Within ML-r²SCAN, the ErS/6H-SiC(000-1) interface is found to have a specific interfacial energy of 1.54 J/m^2.
Within ML-r²SCAN, a neutral barium-site vacancy in Ba$_{2}$SiO$_{4}$ (space group P2$_{1}$/c) (under barium-rich conditions) is found to have an energy of formation of 9.21 eV.
Within ML-r²SCAN+rVV10 with HSE06 band edges, PdCoO$_{2}$(01-12)/PbSe(110) (remark: this method failed a lab check) is found to have an E$_{c}$ − E$_{F}$ at the interface of -0.12 eV.
Within ML-PBEsol, Nb$_{3}$GeC$_{2}$ (space group P6$_{3}$/mmc) is found to have a formation energy of -0.60 eV per atom.